Within ML-r2SCAN with spin–orbit coupling, BaSrZn2BrN5 (P2_1/m) is found to have a coefficient α of the linear-in-k spin splitting in the conduction band of 0.0000 eV Å.

Within ML-r2SCAN+U shifted to the HSE06 gap, Na3YbF6 (P2_1/c) is found to have an Abbe no. of 130.

CsPuCaO3 (P21/m) was studied in ML-r2SCAN+rVV10 shifted to the HSE06 gap, where its limiting efficiency of a 0.5-micrometre-thick solar cell based on the direct absorption spectrum equals 19.7 %.

LaRu2CAl (Cmcm) was studied in ML-r²SCAN, where its absorptive part of the interband relative permittivity at 2 eV equals 19.3.

Ga5Cu3Ag2Te6S4 (C2) was studied in ML-r2SCAN+rVV10, where its vibrational contribution to the free energy at 50 K equals 27.3 meV/atom.

Sc2Pt2Zn3 (C2/m) was studied in ML-r²SCAN, where its absorptive part of the interband relative permittivity at 0.75 eV equals 50.2.

Pb2SbI (R-3m) was studied in ML-r2SCAN+rVV10, where its cell volume per atom equals 36.0 Å3/atom.

Within ML-r²SCAN, ordered K1.2Na0.8ZnC4O8 (Cmc2_1) is found to have a vibrational contribution to the free energy at 200 K of 89.5 meV/atom.

NaAg4Al6 (P-6m2) was studied in ML-r²SCAN, where its unscreened plasma energy (minimum over polarisation directions) equals 4.54 eV.

HfV3In2N2 (P3m1) was studied in ML-r²SCAN, where its speed of sound (transverse waves) equals 3.30 km s⁻¹.

Within ML-r²SCAN, Mg3RuRh2Sn3 (P-62m) is found to have a Drude plasma energy (maximum over directions) of 4.24 eV.

Within ML-r²SCAN, Pt4Cu2Ag (R-3m) is found to have a plasmonic quality factor −ε1/ε2 at 633 nm of 0.73.